A fitted model's guesses for known or invented materials (not calculations):

crystal; method; remark; electron barrier [eV]
1L-MoS₂/a-La₀.₈Ga₀.₂O₁.₅ interface; ML-r²SCAN with hybrid band edges; "a learned potential made the glass; this method failed a lab check"; 3.55
InAs/a-Sr₂Ta₂O₇ interface; ML-r²SCAN with hybrid band edges; "a learned potential made the glass; this method failed a lab check"; 3.33
GaN/a-LaYO₃ interface; ML-r²SCAN with hybrid band edges; "a learned potential made the glass; this method failed a lab check"; 1.59
SiGe₃/a-Ti₀.₈Hf₀.₂O₂ interface; ML-r²SCAN with hybrid band edges; "a learned potential made the glass; this method failed a lab check"; 0.88
GaN/a-Y₀.₆La₀.₄O₁.₂₉N₀.₁₄ interface; ML-r²SCAN with hybrid band edges; "a learned potential made the glass; this method failed a lab check"; 1.27
amorphous Hf2Pr2O7 on Si; ML-r²SCAN with hybrid band edges; "a learned potential made the glass; this method failed a lab check; 4f levels left out"; 1.74
Ge₇Sn/a-Si₂Ta₂O₉ interface; ML-r²SCAN with hybrid band edges; "a learned potential made the glass; this method failed a lab check"; 2.49
amorphous P0.8Hf0.2O2.4 on 4H-SiC; ML-r²SCAN with hybrid band edges; "a learned potential made the glass; this method failed a lab check"; 4.10
4H-SiC/a-Ga₀.₈Sr₀.₂O₁.₄ interface; ML-r²SCAN with hybrid band edges; "a learned potential made the glass; this method failed a lab check"; -0.72
amorphous Si0.9Nb0.1O2.05 on InAlAs2; ML-r²SCAN with hybrid band edges; "a learned potential made the glass; this method failed a lab check"; 2.36
4H-SiC/a-Y₀.₇Si₀.₃O₀.₆₆N₀.₆₆ interface; ML-r²SCAN with hybrid band edges; "a learned potential made the glass; this method failed a lab check"; 0.35
1L-WSe₂/a-Al₀.₅Ti₀.₅O₁.₅N₀.₁₇ interface; ML-r²SCAN with hybrid band edges; "a learned potential made the glass; this method failed a lab check"; 0.12
1L-WS₂/a-Zn₀.₈Al₀.₂O₁.₁ interface; ML-r²SCAN with hybrid band edges; "a learned potential made the glass; this method failed a lab check"; 0.55
SiGe/a-Ca₂Y₂O₅ interface; ML-r²SCAN with hybrid band edges; "a learned potential made the glass; this method failed a lab check"; 1.78
1L-WSe₂/a-Zr₀.₆Y₀.₄O₁.₈ interface; ML-r²SCAN with hybrid band edges; "a learned potential made the glass; this method failed a lab check"; 1.89
3C-SiC/a-Al₀.₆Sc₀.₄O₁.₅ interface; ML-r²SCAN with hybrid band edges; "a learned potential made the glass; this method failed a lab check"; 2.71
3C-SiC/a-Ti₀.₉Sc₀.₁O₁.₉₅ interface; ML-r²SCAN with hybrid band edges; "a learned potential made the glass; this method failed a lab check"; 0.81
amorphous Si0.9Hf0.1O2 on Si; ML-r²SCAN with hybrid band edges; "a learned potential made the glass; this method failed a lab check"; 2.95
1L-WSe₂/a-Ta₀.₉Ga₀.₁S₂.₄ interface; ML-r²SCAN with hybrid band edges; "a learned potential made the glass; this method failed a lab check"; 0.22
GaN/a-Ba₀.₈Ti₀.₂O₁.₂ interface; ML-r²SCAN with hybrid band edges; "a learned potential made the glass; this method failed a lab check"; 1.22
GaN/a-Ca₀.₆Hf₀.₄O₁.₄ interface; ML-r²SCAN with hybrid band edges; "a learned potential made the glass; this method failed a lab check"; 1.63
1L-MoS₂/a-Al₀.₅Hf₀.₅O₁.₀₇N₀.₄₆ interface; ML-r²SCAN with hybrid band edges; "a learned potential made the glass; this method failed a lab check"; 1.95
Si/a-GaO₀.₉₁N₀.₃₉ interface; ML-r²SCAN with hybrid band edges; "a learned potential made the glass; this method failed a lab check"; -0.66
1L-WSe₂/a-ZrO₂ interface; ML-r²SCAN with hybrid band edges; "a learned potential made the glass; this method failed a lab check"; 1.04
amorphous Sc1O0.91N0.39 on monolayer MoSe2; ML-r²SCAN with hybrid band edges; "a learned potential made the glass; this method failed a lab check"; 2.02
amorphous Sr0.7Ge0.3O1.3 on SiGe; ML-r²SCAN with hybrid band edges; "a learned potential made the glass; this method failed a lab check"; 1.42
GaN/a-Nb₀.₇Hf₀.₃O₂.₃₅ interface; ML-r²SCAN with hybrid band edges; "a learned potential made the glass; this method failed a lab check"; 0.93
amorphous Hf0.7Ga0.3O1.59N0.18 on 4H-SiC; ML-r²SCAN with hybrid band edges; "a learned potential made the glass; this method failed a lab check"; 0.51
3C-SiC/a-SiO₁.₄₅N₀.₃₆ interface; ML-r²SCAN with hybrid band edges; "a learned potential made the glass; this method failed a lab check"; 3.54
GaN/a-Ti₀.₇Ta₀.₃O₂.₁₅ interface; ML-r²SCAN with hybrid band edges; "a learned potential made the glass; this method failed a lab check"; 0.80
GaSb/a-ScO₁.₂₉N₀.₁₄ interface; ML-r²SCAN with hybrid band edges; "a learned potential made the glass; this method failed a lab check"; 2.02
1L-WSe₂/a-Al₀.₅La₀.₅O₁.₂₉N₀.₁₄ interface; ML-r²SCAN with hybrid band edges; "a learned potential made the glass; this method failed a lab check"; 2.51